Estimates for ideal, clean interfaces

Within ML-predicted r2SCAN+rVV10, cubic SrMg(110) grown on orthorhombic YGe₃(010) is found to have a work of separation of 2.23 J/m².

Within ML-predicted r2SCAN+rVV10, I4/mmm NbPd3(112) on P63/mmc GaSe(0001) (remark: this method failed a lab check: work of separation) is found to have a work of separation of 0.97 J/m².

Within ML-predicted r2SCAN+rVV10, WC-type ZrTe(101̄0) grown on rock-salt TbN(100) (remark: this method failed a lab check: work of separation) is found to have a work of separation of 0.56 J/m².

Within ML-predicted r2SCAN+rVV10, Fm-3m Cu(110) on Pnnm FeSe2(010) (remark: this method failed a lab check: work of separation) is found to have a work of separation of 1.72 J/m².

Within ML-predicted r2SCAN+rVV10, 1:2 ordered perovskite Ba₃MgNb₂O₉(101̄2) grown on cubic KZnF₃(110) is found to have a work of separation of 2.21 J/m².

Within ML-predicted r2SCAN+rVV10, a Co(0001) coating on anti-CdI2-type Ta₂C(011̄1) (remark: this method has passed no lab check, and failed one on pairs that react) is found to have a work of separation of 4.11 J/m².

fcc Ag(111) grown on orthorhombic NiSi(011) was studied in ML-predicted r2SCAN+rVV10, where its work of separation equals 2.19 J/m².

Within ML-predicted r2SCAN+rVV10, Cmce BaSiN2(010) on P63/m Si3N4(10-10) is found to have a work of separation of 2.17 J/m².